Estimates, from a fitted model

For each compound: ML-estimated band-gap energy [electron volts]; ML-estimated polycrystalline Young's modulus [GPa]; ML-estimated formation enthalpy [eV atom⁻¹]; ML-estimated modulus of rigidity [GPa]
ZnO0.95S0.05: 3.2 115 -1.79 43
Cu0.05Hf0.25Zr0.75S2: 1.5 61 -1.74 25
CaI2O2: 2.5 34.3 -1.64 13
CsEu0.95Zn0.05S2: 1.9 43.4 -1.89 17
Br4CdRb2: 4.1 16.6 -1.67 6.4
Ag16H8N2O2F2: 1.9 39.6 -0.14 15
C2/m MnNiP2O8: 1.9 159 -2.13 64
LiInCdS3: 3.1 45.0 -0.97 17